Estimated by a model fitted to DFT

* m-HfO2, F_O substitution paired with La substituting for Hf: ML-HSE06 stabilization energy of the pair in F_O(+1) + La_Hf(-1) → F_O–La_Hf(0) 0.56 eV